Formula & Symmetry & System & Theory & Remark & Result \\
\hline
BiSbO4 & C2/c & N on O's site & ML-r2SCAN with HSE06 band edges & further charges may be stable & (-1/0) defect level above the top of the valence band 2.09 eV \\
Cl8 Rb1 Tl5 & P$\bar{1}$ & - & ML-r2SCAN+rVV10 & - & estimated energy gap 2.67 eV \\
TiV2Mn3 & P4/mmm & Mn and V on each other's sites, charge: 0 & ML-r2SCAN meta-GGA & - & formation energy of a close antisite pair 0.35 eV \\
S1 Se2 Tl6 & C2/m & - & ML-r2SCAN and r2SCAN+rVV10 & - & static dielectric constant κ 34.3 \\
a-HfO$_2$/crystalline In$_3$Pd interface & - & - & ML-r2SCAN meta-GGA & a learned potential made the glass & unrelaxed interfacial separation energy per unit area 0.43 J/m^2 \\
cubic AuZn (110)/hexagonal Hf (0001) stack & - & - & ML-r2SCAN+rVV10 & this method failed a lab check & interfacial work of separation 3.64 J/m^2 \\
Bi8 Ga1 Sn2 & C2/m & - & ML-r2SCAN meta-GGA & - & estimated energy gap 0.00 eV \\
Pd(111) on YTaO4(010) (M′-fergusonite structure) & - & - & ML-r2SCAN+rVV10 & this method failed a lab check & interfacial work of separation 0.83 J/m^2 \\
Mo1 O4 Sr2 & Pccn & - & ML-r2SCAN+U & - & hole effective mass m$_h$* 2.66 m_0 \\
Cu2 Ga1 Ge1 Tb1 & P4/nmm & - & ML-r2SCAN meta-GGA & - & bulk elastic modulus 111 GPa \\
Ag23 Al7 F48 K1 Y1 & P1 & - & ML-HSE06 hybrid DFT & - & estimated energy gap 2.94 eV \\
Ce1 N2 Te1 Zr1 & P2$_1$/m & - & ML-r2SCAN meta-GGA & - & formation enthalpy -1.72 eV per atom \\